Machine-learning estimates, not calculations

At the estimated r²SCAN+rVV10 level, ZrSi(001) grown on Pt2Ge(11-21) shows a work of separation of 3.95 J/m². According to estimated r²SCAN+rVV10, RuAl(100) grown on Ho(10-10) has a work of separation of 4.81 J/m².